Calculated results with some random noise added

approximate HSE06 hybrid DFT gives Si substituting for Hf adjacent to Al substituting for Hf in HfO<sub>2</sub> (Pca2<sub>1</sub>) (remark: the host may rearrange around Al_Hf–Si_Hf(+1)) a complex binding energy (isolated defects minus complex) for Al<sub>Hf</sub><sup>0</sup> + Si<sub>Hf</sub><sup>1+</sup> → (Al<sub>Hf</sub>–Si<sub>Hf</sub>)<sup>1+</sup> of 0.11 eV. approximate HSE06 hybrid DFT gives a vacancy on the Te sublattice adjacent to Ag substituting for Cd in zinc-blende CdTe (F-43m) a complex binding energy (isolated defects minus complex) for E<sub>F</sub> at midgap of 0.68 eV. approximate HSE06 hybrid DFT gives a H interstitial adjacent to Ta substituting for W in 2H-WSe<sub>2</sub> a complex binding energy (isolated defects minus complex) for Ta<sub>W</sub><sup>1-</sup> + H<sub>i</sub><sup>1+</sup> → (Ta<sub>W</sub>–H<sub>i</sub>)<sup>0</sup> of 0.5 eV. approximate HSE06 hybrid DFT predicts that Sc substituting for Al adjacent to Li substituting for Al in wurtzite AlN has a complex binding energy (isolated defects minus complex) for Li<sub>Al</sub><sup>2-</sup> + Sc<sub>Al</sub><sup>0</sup> → (Li<sub>Al</sub>–Sc<sub>Al</sub>)<sup>2-</sup> of 0.31 eV. approximate HSE06 hybrid DFT predicts that Zn substituting for Cu adjacent to Mg substituting for Cu in Cu<sub>2</sub>O (Pn-3m) (remark: the host may rearrange around Mg_Cu–Zn_Cu(+1)) has a complex binding energy (isolated defects minus complex) for Mg<sub>Cu</sub><sup>1+</sup> + Zn<sub>Cu</sub><sup>0</sup> → (Mg<sub>Cu</sub>–Zn<sub>Cu</sub>)<sup>1+</sup> of 0.83 eV. approximate HSE06 hybrid DFT predicts that Sr substituting for Hf adjacent to Ga substituting for Hf in HfZrO<sub>4</sub> (Pc) (chemically ordered alloy) has a complex binding energy (isolated defects minus complex) for Ga<sub>Hf</sub><sup>1-</sup> + Sr<sub>Hf</sub><sup>2-</sup> → (Ga<sub>Hf</sub>–Sr<sub>Hf</sub>)<sup>3-</sup> of 0.75 eV. approximate HSE06 hybrid DFT predicts that S substituting for O adjacent to In substituting for Zn in wurtzite ZnO (P6<sub>3</sub>mc) has a complex binding energy (isolated defects minus complex) for In<sub>Zn</sub><sup>1+</sup> + S<sub>O</sub><sup>0</sup> → (In<sub>Zn</sub>–S<sub>O</sub>)<sup>1+</sup> of 0.34 eV. approximate HSE06 hybrid DFT predicts that a vacancy on the O sublattice adjacent to Y substituting for Zr in ZrSiO<sub>4</sub> (I4<sub>1</sub>/amd) has a complex binding energy (isolated defects minus complex) for Fermi level at the host's own trapped electron's level of -1.01 eV. approximate HSE06 hybrid DFT predicts that substitutional Mg adjacent to substitutional As in diamond (C) has a complex binding energy (isolated defects minus complex) for As<sub>C</sub><sup>1+</sup> + Mg<sub>C</sub><sup>1-</sup> → (As<sub>C</sub>–Mg<sub>C</sub>)<sup>0</sup> of 2.3 eV. approximate HSE06 hybrid DFT predicts that Re substituting for Mo adjacent to F substituting for S in 2H-MoS<sub>2</sub> (P6<sub>3</sub>/mmc) (remark: the donor level of Re_Mo is probably too deep) has a complex binding energy (isolated defects minus complex) for F<sub>S</sub><sup>0</sup> + Re<sub>Mo</sub><sup>1+</sup> → (F<sub>S</sub>–Re<sub>Mo</sub>)<sup>1+</sup> of 0.13 eV. approximate HSE06 hybrid DFT predicts that a vacancy on the O sublattice adjacent to a vacancy on the Mg sublattice in periclase (MgO) has a complex binding energy (isolated defects minus complex) for V<sub>Mg</sub><sup>2-</sup> + V<sub>O</sub><sup>0</sup> → (V<sub>Mg</sub>–V<sub>O</sub>)<sup>2-</sup> of 0.18 eV. approximate HSE06 hybrid DFT gives a vacancy on the N sublattice adjacent to P substituting for Si in beta-Si<sub>3</sub>N<sub>4</sub> (remark: P_Si–v_N can rearrange into a lower defect; some electrons of P_Si(-3) may be the host's own) a complex binding energy (isolated defects minus complex) for E<sub>F</sub> at the CBM of 0.79 eV.